rubidium magnesium copper fluoride (Rb2MgCuF6) (P-1) by ML-DFT (r2SCAN) → energy offset of the next same-spin conduction band 3.37 eV
MnCu2SiS4 (Pba2) by ML-DFT (r2SCAN) → energy offset of the next same-spin conduction band 0.02 eV
FeNaGeO4 (Pnma) by ML-DFT (r2SCAN) → energy offset of the next same-spin conduction band 0.00 eV
Nb3FeRh2O12 (Pbca) by ML-r2SCAN+U → energy offset of the next same-spin conduction band 0.00 eV